The following values are all machine-learning estimates of the named functional's results, rather than calculations or measurements. Some random noise has been added.

For the CuAu(101)/WSi2(101) (molybdenum disilicide structure) boundary decorated with Zr at 0.69 monolayer coverage (remark: this method has passed no lab check, and failed one on pairs that react), the separation energy per unit area (after relaxation, impurity kept on the side that minimizes the energy) expected from estimated r2SCAN+rVV10 is about 3.6 J/m2.
Estimated HSE06 predicts the binding energy for one C atom in place of a host Zn atom adjacent to As occupying one Se site in ZnSe (F-43m) (remark: all defects neutral) to be 2.9 eV.
The short answer is that the estimated r2SCAN interfacial segregation energy (energy at the preferred interface site, taking the semiconductor interior as zero) for a single F interstitial in the interfacial region of CuTe/Si(001) (remark: an idealized interface) is about -1.2 eV.
Density functional theory with estimated r2SCAN puts the relaxed separation work for TiAl(101) on fluorite-type CaF2(111) with 3.0 atoms of H per square nanometre where the two meet (remark: not checked against measurements) at 0.4 J/m2.
The short answer is that the estimated HSE06 pair binding energy (neutral charge states, negative if unbound) for Cu at an interstitial site in the first coordination shell of an extra C atom between lattice sites in BAs is about 1.7 eV.
For reference, the estimated r2SCAN+rVV10 work of separation (relaxed separated slabs minus the joined interface, per unit area, with the impurity on its preferred side) for W(110) deposited over H impurities at 6.9e14 cm⁻² on V-ended A15-type V3Si(001) (remark: this method has passed no lab check, and failed one on pairs that react) is about 3.8 J/m².
For the complex formed when vanadium at an interstitial site joins a complex of one vacancy and three Bi on adjoining lattice sites in Si (Fd-3m) (remark: all defects neutral), the estimated HSE06 interstitial trapping energy is about 1.21 eV.
For an interface between VSi2 (CrSi2 type) and Si(110) containing In substituting for Si (remark: an idealized interface), the segregation energy (energy change on moving the dopant from inside the semiconductor to its most stable interface site) expected from estimated r2SCAN is about -1.68 eV.
Density functional theory with estimated r2SCAN+rVV10 puts the relaxed adhesion energy (work per area to split the interface, minimized over which surface keeps the impurity) for CuAl2-type W2B(101) coated with Sb(0001), with Si at a coverage of 1 ML at the boundary (remark: this method has passed no lab check, and failed one on pairs that react) at 1.0 J/m².
[estimated HSE06] The neutral-pair binding energy (positive when the pair is more stable than its separate neutral parts) for a pair of adjacent defects in InGaAs2 comprising Pd at an interstitial site and the Ni_i defect is 0.8 eV.
With estimated HSE06, the neutral-state binding energy for substitutional H on the Ge site paired with the Se-on-Ge substitution at nearest-neighbour distance in germanium is about 2.13 eV.
According to estimated HSE06, the pair binding energy (neutral charge states, negative if unbound) for a complex of a single Li atom replacing Zr and substitutional H on the O site at nearest-neighbour separation in Hf0.5Zr0.5O2 in hafnia's polar orthorhombic form, with Hf and Zr in alternate (001) planes equals 1.7 eV.
In estimated r2SCAN, the separation energy per unit area (after relaxation, impurity kept on the side that minimizes the energy) associated with Ga(010) deposited over 7.5 atoms/nm² of F on W2C(111) (ζ-Fe2N structure) (remark: not checked against measurements) is about 0.93 J/m².
Modelling Re on a host lattice site with Cu at an interstitial site as its nearest neighbour in silicon with estimated HSE06, one finds that the binding energy (neutral pair relative to its separate neutral parts, positive if bound) is about 1.8 eV.
The entry for the nearest-neighbour pair of the Mn_W substitutional defect and a vacant Se site in bulk 2H-WSe2 records the estimated HSE06 neutral binding energy (referenced to the two isolated neutral defects, positive if pairing is favoured) as 0.41 eV.
The estimated HSE06 number for the defect-pair binding energy of the first-neighbour pair formed by the Cd monovacancy and substitutional Si on the Te site in CdTe (F-43m) (remark: all defects neutral) is about 0.90 eV.
